According to ML-DFT-HSE06, RbYb3F10 (Fm-3m) has a high-frequency relative permittivity of 2.3.

At the ML-DFT-r2SCAN level, Rb4WS5 (Fmmm) shows a high-frequency dielectric constant ε∞ (r2SCAN) of 3.7.